Output of a DFT surrogate for real and hypothetical materials (not first-principles results)

When a 3C-SiC channel with an amorphous In0.6Ti0.4O1.46N0.16 dielectric is calculated with ML-r²SCAN with hybrid band edges (remark: a learned potential made the glass; this method failed a lab check), the electron barrier is -0.04 eV.
When the (10-2) surface of GaK3Te3 (P21/c) (from the bulk band edges) is calculated with ML-HSE, the ionization potential is 4.30 eV.
We ran ML-r²SCAN+D3 on amorphous Ge10As12S78 (at.%) (remark: a learned potential made the glass) and found that its formation energy is -0.06 eV/atom.
When amorphous Zr0.32Ti0.29La0.21Al0.18O1.36N0.3 is calculated with ML-r²SCAN+rVV10 (remark: a learned potential made the glass), the formation energy is -3.18 eV/atom.
We ran ML-r²SCAN+rVV10 on VRuO5 (Cc) and found that its mean electron mass is 1.52 electron masses.
We ran ML-r²SCAN on the (110) surface of HfCu2Ca2Te5 (C2/c) (from the bulk band edges) and found that its ionization potential is 4.69 eV.
When H and Cd on each other's sites in CdSeO4·H2O (P21/c) (charge: 0) is calculated with ML-r²SCAN, the energy to exchange two nearby atoms is 1.96 eV.
When Ag5Au5In (P-1) is calculated with ML-r²SCAN, the energy of formation is -0.07 eV per atom.
When amorphous Zr63Co14Ni14Si9 (at.%) is calculated with ML-r²SCAN (remark: a learned potential made the glass; the modulus is about 15% above a fully relaxed glass's), the Young's modulus is 87 GPa.
We ran an ML model of a dielectric-dependent hybrid + spin-orbit coupling on the AgNbO3–KTaO3 heterointerface grown on La0.5Bi0.5LuO3(001) (remark: this method failed a lab check) and found that its electron barrier from the first layer into the second is 0.63 eV.
We ran ML-r²SCAN+rVV10 with HSE06 band edges on Ru (0001) deposited on orthorhombic perovskite-type NaTaO3 (001) and found that its electron barrier is 0.49 eV.
We ran ML-HSE on a V(O) center in TaPmO4 (I41/a) (remark: further charges may be stable; 4f levels left out) and found that its transition level above valence band (+1/0) is 4.01 eV.